Estimates from a network trained on simulations for possibly hypothetical materials (not calculations).

[ML-HSE06] Ce₂KBr₇ in No. 62: predicted band gap Eg = 4.29 eV
[ML-HSE06] Mn₂Sr₃N₄ in No. 52: predicted band gap Eg = 1.14 eV
[ML-HSEsol] PtSc24Se12S23 in Pmm2: predicted band gap Eg = 1.55 eV
[ML-HSE06] Ir₇O₂₅P₂ in No. 14: predicted band gap Eg = 0.00 eV
[ML-HSE06] Cr₂GaNaO₄ in No. 156: predicted band gap Eg = 1.99 eV
[ML-HSE06] Ba₅SiO₄Br₆ in No. 15: predicted band gap Eg = 5.70 eV
[ML-G0W0 with spin-orbit coupling] MoTa₆Y₆O₂₇ in No. 2: predicted band gap Eg = 4.72 eV
[ML-HSE06] RhLaSe₃ in No. 62: predicted band gap Eg = 0.74 eV
[ML-DD-r2SCANH with spin-orbit coupling] ZnNb₂TiLi₈S₁₂ in No. 2: predicted band gap Eg = 2.16 eV
[ML-HSE06] Sn₂₄CoAs₇Se₂₄ in No. 1: predicted band gap Eg = 0.41 eV
[ML-HSE06] Cr₂K₃Cl₇ in No. 139: predicted band gap Eg = 0.00 eV
[ML-HSE06] Ga3WN5 in Pc: predicted band gap Eg = 2.19 eV
[ML-HSE06] Pu₂Na₂Se₂S₃ in No. 160: predicted band gap Eg = 0.97 eV
[ML-HSE06] AuSr₂Te₂ in No. 12: predicted band gap Eg = 0.21 eV
[ML-HSE06] C₁₁H₁₇CdCl₂N₃ in No. 2: predicted band gap Eg = 4.52 eV
[ML-HSE06] Sr₈RaBa₃S₁₂ in No. 164: predicted band gap Eg = 3.26 eV
[ML-DD-r2SCANH with spin-orbit coupling] RbK₂Cs₃S₃ in No. 82: predicted band gap Eg = 4.30 eV
[ML-HSE06] Na2CaScCrS5 in C2/c: predicted band gap Eg = 2.62 eV
[ML-HSE06] ZrAg₂Se₃ in No. 1: predicted band gap Eg = 1.26 eV
[ML-HSE06] La₆O₅F₈ in No. 14: predicted band gap Eg = 6.34 eV
[ML-HSE06] YLiCs₂Br₆ in No. 225: predicted band gap Eg = 5.35 eV
[ML-HSE06] Al₂AuCuTe₄ in No. 121: predicted band gap Eg = 1.33 eV
[ML-HSE06] Ga₄Sr₁₂SO₇ in No. 194: predicted band gap Eg = 0.00 eV
[ML-HSE06] Bi₈Ge₃ in No. 166: predicted band gap Eg = 0.00 eV